crystal, symmetry, method, centre of the most intense infrared absorption band [cm-1]
MgSiO3, Cmme, ML-r2SCAN meta-GGA, 895
SrCaMnAsP, Cmc2_1, ML-r2SCAN meta-GGA, 234
LiGaZrO4, Pna21, ML-r2SCAN meta-GGA, 359
KLaSiS4, P21, ML-r²SCAN+rVV10 and HSE06, 504